According to ML-r²SCAN+rVV10 with HSE06 band edges, a film of cubic NiMnSb (110) on monoclinic Al2O3 (100) (remark: this method failed a lab check) has an electron barrier of 2.66 eV.